Surrogate-model predictions.

C2/m AlWO4(20-1) on top of C2/m HgCdO2(010); ML-r2SCAN+rVV10 with HSE06 band edges; VBO (AlWO4 relative to HgCdO2) -0.42 eV
AgMg(110) on SrO(110) (rock salt structure); ML-r2SCAN+rVV10 with HSE06 band edges; n-type Schottky barrier height 1.25 eV
Fe3Si/Si(110) interface, with Te segregation; ML-r²SCAN; interface energy per unit area 1.97 J/m²
(MgO)0.417(SiO2)0.321(SrO)0.193(Al2O3)0.07 glass; ML-HSE (remark: a learned potential made the glass); predicted bandgap energy with band tails included 5.18 eV
Fe2InIrO6 [P-3m1, #164]; ML-HSE06 with spin-orbit coupling where it matters, over all directions; electron effective mass m* 2.8 m0
CoZn2Si [P6_3/mmc, #194], (10-13) surface plane; ML-r²SCAN; E_surf 1.40 J/m²
cryolite-type sodium hexafluoroscandate, selenium-for-fluorine substitution (SeF); ML-HSE (remark: further charges may be stable); (0/+1) level relative to the valence band maximum 4.16 eV
terbium pentaphosphide (TbP5) [P2_1/m, #11]; an ML model of an optimally tuned hybrid (remark: 4f levels left out); predicted band-gap energy 0.74 eV
P4_2/mnm TaO2(100) on an I-42d CuInSe2(110) substrate; ML-r2SCAN+rVV10 (remark: this method failed a lab check); work of interfacial separation 0.65 J/m²
Al8Se [I4/mmm, #139], (100) surface plane; ML-RPBE; ΔE_N (RPBE) -0.94 eV
silver gallate (AgGaO2) [P6_3/mmc, #194]; ML-HSE; ε_inf 4.98
Bi2IrPt [C2/c, #15]; ML-r²SCAN; bulk modulus K 120 GPa
Fm-3m Al(111) on Pn-3m SiC2N4(100); ML-r2SCAN+rVV10 with HSE06 band edges (remark: this method failed a lab check); n-type Schottky barrier height 2.89 eV
Pb15InTe16 [Im-3m, #229]; ML-r²SCAN; formation energy per atom -0.47 eV/atom
F-43m ZnTe(100) on top of F-43m GaAs(110); ML-r2SCAN+rVV10 with HSE06 band edges; VBO (ZnTe relative to GaAs) -0.01 eV
Rb10Hg3Cl16 [I4/m, #87]; ML-r2SCAN+rVV10; hole effective mass 9.3 m0